Estimates, from a fitted model

ML-estimated Young's modulus [GPa]
Au<sub>3</sub>Mo<sub>3</sub>C is 202
Zr0.85V0.15C is 405
Ti0.54Ta0.22V0.24C0.42O0.58 is 287
Nd<sub>4</sub>MnCd is 52
SnC<sub>4</sub>NO<sub>4</sub> is 18.3
K<sub>3</sub>Yb<sub>3</sub>TaP<sub>3</sub>O<sub>16</sub> is 109
NbN<sub>0.0193</sub>O<sub>0.9447</sub> is 343
InCo3O is 180
GdP<sub>3</sub> is 101
V<sub>2</sub>Fe is 247
AgH<sub>3</sub>N<sub>6</sub>O is 18.2
Sm<sub>4</sub>FeGa<sub>5.15</sub>Ge<sub>6.85</sub> is 113
Ge<sub>13</sub>Mo<sub>126</sub> is 302
Fe<sub>0.94</sub>Ni<sub>0.06</sub> is 189
Co<sub>3</sub>Sn<sub>4</sub> is 158
SiGeTe<sub>2</sub>C<sub>2</sub> is 39.2
Nb<sub>1.6</sub>Co<sub>1.4</sub> is 243
Ti<sub>0.25</sub>V<sub>0.75</sub> is 96
LiFe is 61
Ti<sub>0.1</sub>W<sub>0.9</sub>C is 590
NdY2NbO7 is 193
HfNb2S7 is 61
Sc<sub>0.33</sub>Yb<sub>1.67</sub>Ge<sub>2</sub>O<sub>7</sub> is 178
Zr<sub>3</sub>GeC<sub>2</sub> is 282
Ta<sub>0.69</sub>Fe<sub>0.31</sub> is 248
digallium monoxide (Ga<sub>2</sub>O) is 86
La<sub>0.66</sub>Gd<sub>0.34</sub> is 42.0
Sr(KO)<sub>2</sub> is 62
Fe<sub>1.02</sub>Mo<sub>0.87</sub>Ni<sub>0.1067</sub>Pd<sub>0.0033</sub>P is 314
Hf<sub>0.7</sub>Mo<sub>0.3</sub>Ni<sub>2</sub> is 225
YTe<sub>6</sub>Sn<sub>6</sub> is 57
Ti<sub>0.23</sub>Ta<sub>0.77</sub>C is 520